A fitted model's guesses (not calculations):

We ran ML-HSE06 on MgGa2O4 [Pnma, orthorhombic] and found that its predicted band gap is 4.96 eV.
When Ga3P3N8 [P4332, cubic] is calculated with ML-DD-r2SCANH, the predicted band gap is 4.67 eV.
When K4Rb3PuNp4Te6Se6 [C2/m, monoclinic] is calculated with ML-HSE06, the predicted band gap is 1.34 eV.
When TlInBaF6 [P21/m, monoclinic] is calculated with ML-HSE06, the predicted band gap is 5.43 eV.
When Cu4Ti3O8 [R32, rhombohedral] is calculated with ML-HSE06, the predicted band gap is 2.45 eV.
We ran ML-HSE06 on ScNbMo2O8 [P-3m1, trigonal] and found that its predicted band gap is 1.27 eV.
We ran ML-HSE06 on C16H8Au4I2Pd2O2 [P-1] and found that its predicted band gap is 1.84 eV.
We ran ML-HSE06 on Mn2Ga2S5 [R32, rhombohedral] and found that its predicted band gap is 1.71 eV.
We ran ML-GW (G0W0 from HSE06) on B6C [Immm, orthorhombic] and found that its predicted band gap is 2.73 eV.
We ran ML-HSE06 on K2CuTaS4 [Fddd, orthorhombic] and found that its predicted band gap is 3.33 eV.
We ran ML-HSE06 on HfThTe4 [Pnma, orthorhombic] and found that its predicted band gap is 0.52 eV.
We ran ML-HSE06 on RbCuThSe3 [Cmcm, orthorhombic] and found that its predicted band gap is 2.57 eV.
We ran ML-DD-r2SCANH with spin-orbit coupling on Mg6TeSe2S3 [Cm] and found that its predicted band gap is 3.95 eV.
We ran ML-G0W0 with spin-orbit coupling on Mg2ZrO4 [P4322, tetragonal] and found that its predicted band gap is 7.15 eV.
We ran ML-HSE06 on TaSn3Mo3O12 [P42/mnm, tetragonal] and found that its predicted band gap is 0.74 eV.
When La4NiIn12 [Im-3m, cubic] is calculated with ML-HSE06, the predicted band gap is 0.00 eV.
When Bi2Sn2Se5 [P21/m] is calculated with ML-HSE06, the predicted band gap is 0.73 eV.
We ran ML-HSE06 on Pu3Sc3Te4Se8 [P4/mmm, tetragonal] and found that its predicted band gap is 0.00 eV.
We ran ML-G0W0 with spin-orbit coupling on La3SiBiPdO9 [P312, trigonal] and found that its predicted band gap is 3.17 eV.
We ran ML-G0W0 with spin-orbit coupling on ZnZrN2 [P3m1, trigonal] and found that its predicted band gap is 3.25 eV.
We ran ML-HSE06 on Rb2Ba3Br8 [C2, monoclinic] and found that its predicted band gap is 5.60 eV.
When johannsenite (CaMnSi2O6) is calculated with ML-HSE06, the predicted band gap is 4.66 eV.
When Bi4Sb6P5O5 [P6/mmm, hexagonal] is calculated with ML-HSE06, the predicted band gap is 0.00 eV.
When Hf2TiSnO8 [Fddd, orthorhombic] is calculated with ML-HSE06, the predicted band gap is 4.26 eV.
When ScRu3Ga2 [P-3m1, trigonal] is calculated with ML-HSE06, the predicted band gap is 0.00 eV.
When Ag3MgSe4 [P-43m, cubic] is calculated with ML-HSE06, the predicted band gap is 0.00 eV.
When InZn37MnPtTe40 [Pm, monoclinic] is calculated with ML-HSE06, the predicted band gap is 0.36 eV.
We ran ML-HSE06 on C26H16F8P2 [P-1] and found that its predicted band gap is 4.00 eV.
We ran ML-HSE06 on Y2Pt2O7 [Fd-3m] and found that its predicted band gap is 3.18 eV.
We ran ML-HSE06 on GaSnSbO6 [Pnc2, orthorhombic] and found that its predicted band gap is 3.15 eV.
We ran ML-HSE06+D3 on Ra2BaIrO6 [I4/m] and found that its predicted band gap is 1.90 eV.
We ran ML-HSE06 on SrRh2TiN4 [Pmn21, orthorhombic] and found that its predicted band gap is 0.49 eV.